{"compound": "Ca3Cr2N8Sr3", "space_group": "P212121", "method": "ML-DFT-r2SCAN", "m_e* [mₑ]": 2.8}
{"compound": "CrBi2AsSe2S5", "space_group": "P1", "method": "ML-r2SCAN+rVV10", "E_f [eV/atom]": -0.44}
{"compound": "rhombohedral RbHoO2 (10-14)/tetragonal BaTe2 (112) heterointerface", "method": "ML-r2SCAN+rVV10 with HSE06 band edges", "remark": "4f levels left out", "barrier height for holes going from RbHoO2 to BaTe2 [eV]": -2.05}
{"compound": "ε-Cu15Si4 (110) covered by cubic BaF2 (110)", "method": "ML-r2SCAN+rVV10", "remark": "this method failed a lab check", "work per unit area to separate the interface into two free surfaces [J/m2]": 0.77}
{"compound": "Li2OsO4", "space_group": "P-1", "system": "at 300 K", "method": "ML-r2SCAN+U", "κ_lat without phonon-isotope scattering [W/(m·K)]": 3.4}
{"compound": "a-Te0.67Hf0.2Ge0.13O2", "method": "ML-DFT-r2SCAN", "remark": "a learned potential made the glass", "static dielectric constant": 16.8}
{"compound": "PSe6Sr2", "space_group": "P-31m", "method": "ML-DFT-HSE06", "predicted E_g [eV]": 0.00}
{"compound": "(010)-oriented BiO9Ta3 surface", "space_group": "C2221", "system": "from the bulk band edges", "method": "ML-DFT-HSE06", "E_vac − E_VBM [eV]": 8.08}
{"compound": "Sr3Nb on amorphous HfO2", "method": "ML-DFT-r2SCAN", "remark": "a learned potential made the glass", "unrelaxed work of adhesion [J/m2]": 2.69}
{"compound": "Cu12Ge3S8", "space_group": "Fm-3m", "method": "ML-DFT-HSE06", "predicted E_g [eV]": 1.17}
{"compound": "Hf", "space_group": "P63/mmc", "system": "dilute Rh solute", "method": "ML-DFT-r2SCAN", "ΔH_sol (elemental solute reference) [eV]": -0.20}
{"compound": "tetragonal MoSi2 (101) on chalcopyrite CuInTe2 (110), lattice match 2", "method": "ML-r2SCAN+rVV10 with HSE06 band edges", "remark": "this method failed a lab check", "electron injection barrier [eV]": 0.10}